Machine-learning estimates, not calculations

compound	space group	system	functional	binding energy of the complex (isolated defects minus complex) for neutral pair from neutral constituents [eV]
monoclinic HfO2	P2_1/c	F–Nb defect pair (F_{O}–Nb_{Hf})	surrogate hybrid DFT (HSE06)	1.45